Surrogate-model predictions for known or invented materials (not first-principles results)

| crystal | space group | functional | spin-splitting energy ΔE (CB) [meV] |
|---|---|---|---|
| Lu3MgZrN5 | Cm | ML-r²SCAN+SOC | 0.0 |